{"compound": "Zn3Te6Ir2Se3", "space_group": "Pmc21", "method": "ML-r2SCAN+rVV10", "average elastic wave velocity v_m [km s⁻¹]": 2.30}
{"compound": "GaNiZn4", "space_group": "P-6m2", "method": "ML-r²SCAN", "average elastic wave velocity v_m [km s⁻¹]": 2.78}
{"compound": "Mn8AlCo2Pt4", "space_group": "P4_2/m", "method": "ML-r²SCAN", "average elastic wave velocity v_m [km s⁻¹]": 2.97}
{"compound": "Co3Ge", "space_group": "P6_3/mmc", "method": "ML-r²SCAN", "average elastic wave velocity v_m [km s⁻¹]": 2.84}
{"compound": "Rh4IrZn", "space_group": "F-43m", "method": "ML-r²SCAN", "average elastic wave velocity v_m [km s⁻¹]": 3.35}
{"compound": "MgPt2Cu", "space_group": "I4/mmm", "method": "ML-r²SCAN", "average elastic wave velocity v_m [km s⁻¹]": 2.44}
{"compound": "Ta4Nb2Cu3Pd3S12", "space_group": "P3m1", "method": "ML-r²SCAN", "average elastic wave velocity v_m [km s⁻¹]": 2.54}
{"compound": "LaCuGaAl2", "space_group": "Imm2", "method": "ML-r²SCAN", "average elastic wave velocity v_m [km s⁻¹]": 3.49}
{"compound": "LiPdBiF6", "space_group": "P-31c", "method": "ML-r²SCAN", "average elastic wave velocity v_m [km s⁻¹]": 2.38}
{"compound": "Y2Fe5Cu3B2", "space_group": "P6mm", "method": "ML-r²SCAN", "average elastic wave velocity v_m [km s⁻¹]": 3.58}
{"compound": "Sc5Ti5In4", "space_group": "I4/mmm", "method": "ML-r²SCAN", "average elastic wave velocity v_m [km s⁻¹]": 3.26}
{"compound": "Nd3TaNb3N8", "space_group": "R-3m", "method": "ML-r²SCAN", "average elastic wave velocity v_m [km s⁻¹]": 4.56}
{"compound": "Al2TeO6", "space_group": "P-31m", "method": "ML-r²SCAN", "average elastic wave velocity v_m [km s⁻¹]": 5.96}
{"compound": "Zr12Co10IrRh", "space_group": "Cmmm", "method": "ML-r²SCAN", "average elastic wave velocity v_m [km s⁻¹]": 3.19}
{"compound": "Ca2Si5N8", "space_group": "P2_1", "method": "ML-r²SCAN", "average elastic wave velocity v_m [km s⁻¹]": 6.07}
{"compound": "CaRu2Ge2", "space_group": "I4/mmm", "method": "ML-r²SCAN", "average elastic wave velocity v_m [km s⁻¹]": 3.16}
{"compound": "LaIn2Ga4", "space_group": "Immm", "method": "ML-r²SCAN", "average elastic wave velocity v_m [km s⁻¹]": 2.49}
{"compound": "Mg2Ni3Al", "space_group": "R-3m", "method": "ML-r²SCAN", "average elastic wave velocity v_m [km s⁻¹]": 4.12}
{"compound": "C20Ag26O16Cd2", "space_group": "P-1", "method": "ML-r2SCAN+rVV10", "average elastic wave velocity v_m [km s⁻¹]": 1.69}
{"compound": "In5As3Te3", "space_group": "Pmm2", "method": "ML-r2SCAN+rVV10", "average elastic wave velocity v_m [km s⁻¹]": 2.07}
{"compound": "Au2ZnGaS4", "space_group": "I-42m", "method": "ML-r²SCAN", "average elastic wave velocity v_m [km s⁻¹]": 1.98}
{"compound": "In2TeSe5", "space_group": "P1", "method": "ML-r2SCAN+rVV10", "average elastic wave velocity v_m [km s⁻¹]": 1.56}
{"compound": "Li2MnF6", "space_group": "P-31m", "method": "ML-r²SCAN", "average elastic wave velocity v_m [km s⁻¹]": 3.65}
{"compound": "Pb2Al2S3", "space_group": "P-3m1", "method": "ML-r²SCAN", "average elastic wave velocity v_m [km s⁻¹]": 1.84}